# Machine-learning estimates for known or invented materials (not simulated directly)

CoCd2KTe4 (I-42m) was studied in ML-r²SCAN+rVV10, where its effective mass of holes in the c direction equals 1.28 m₀.

Ra6I7Cl5 (Amm2) was studied in ML-r²SCAN+rVV10, where its effective mass of holes in the c direction equals 5.9 m₀.

Within ML-r²SCAN+rVV10, Ti4AgH10C6N5 (Pna21) is found to have an effective mass of holes in the c direction of 1.83 m₀.

Within ML-r²SCAN+U+rVV10, NiK2Br4 (I4/mmm) is found to have an effective mass of holes in the c direction of 3.9 m₀.